Surrogate-model predictions for real and hypothetical materials

LaSnHBrF3 (P2/m), (001) surface; ML-r²SCAN; surface energy 0.10 J/m2
Cr3IrS8Zn2 (10-11) surface (R-3m, #166); ML-r²SCAN; surface energy 1.03 J/m2
BCuPt3 (11-1) surface (C2/m, #12); ML-r²SCAN; surface energy 1.61 J/m2
PdSrZn2 (010) surface (Cm, #8); ML-r²SCAN; surface energy 0.93 J/m2